Learned estimates of DFT results for real and hypothetical materials (not calculations).

Calculations on the Gd vacancy in PrGd7Mo12O48 (Cm, No. 8) (defect formation energy minimized over growth conditions) with ML-r²SCAN with HSE06 band edges (remark: further charges may be stable) yield a defect formation energy E^f for a mid-gap Fermi level of 4.71 eV.
Calculations on vanadium substituting for Sn in CaSnP2 (P41212, No. 92) with an ML model of the study of a defect (r²SCAN, against HSE06's band edges) (remark: further charges may be stable) yield a ΔH_f of the defect at E_F = E_VBM + E_g/2 in its most favorable growth limit of 1.59 eV.
Calculations on Si on Ga's site in InGaO3 (P63/mmc) (in the growth that favours it most) with ML-r²SCAN with HSE06 band edges (remark: further charges may be stable) yield a defect formation energy E^f for a mid-gap Fermi level of -0.68 eV.
Calculations on a Zr interstitial defect in anti-bixbyite magnesium phosphide (defect formation energy minimized over growth conditions) with ML-r²SCAN with HSE06 band edges (remark: further charges may be stable) yield a defect formation energy E^f for a mid-gap Fermi level of 1.34 eV.
With ML-r²SCAN with HSE06 band edges, we obtain for the Sc vacancy in LiBaScSe3 (Cmcm, No. 63) (defect formation energy minimized over growth conditions) (remark: further charges may be stable) a defect formation energy E^f for a mid-gap Fermi level of 1.45 eV.
With ML-r²SCAN+rVV10 with HSE06 band edges, we obtain for C on Se's site in Ag2ZnGeTeSe3 (Cm) (in the growth that favours it most) (remark: further charges may be stable) a defect formation energy E^f for a mid-gap Fermi level of 3.59 eV.
With ML-r²SCAN with HSE06 band edges, we obtain for a N-on-Al antisite defect in LaAl27As26N2 (P-4, No. 81) (defect formation energy minimized over growth conditions) (remark: further charges may be stable) a defect formation energy E^f for a mid-gap Fermi level of 5.44 eV.
With ML-r²SCAN with HSE06 band edges, we obtain for Hf substituting for La in LaMg2NbN4 (Pmn21, No. 31) (defect formation energy minimized over growth conditions) (remark: further charges may be stable) a defect formation energy E^f for a mid-gap Fermi level of 0.75 eV.
Calculations on Nb substituting for Zn in ZnMo2O7 (P21, No. 4) (defect formation energy minimized over growth conditions) with ML-r²SCAN with HSE06 band edges (remark: further charges may be stable) yield a defect formation energy E^f for a mid-gap Fermi level of 1.43 eV.
Calculations on the Be self-interstitial in Cs3Be2F7 (P2/m, No. 10) (defect formation energy minimized over growth conditions) with ML-r²SCAN with HSE06 band edges (remark: further charges may be stable) yield a defect formation energy E^f for a mid-gap Fermi level of 0.12 eV.
With an ML model of the study of a defect (r²SCAN+rVV10, against HSE06's band edges, with one trapped carrier's self-interaction removed), we obtain for Cu on Mg's site in MgPdO3 (R-3) (remark: further charges may be stable) a ΔH_f of the defect at E_F = E_VBM + E_g/2 in its most favorable growth limit of 0.53 eV.
With ML-r²SCAN with HSE06 band edges, we obtain for Fe substituting for Al in Ga3AlO6 (P-1, No. 2) (defect formation energy minimized over growth conditions) (remark: further charges may be stable) a defect formation energy E^f for a mid-gap Fermi level of 0.34 eV.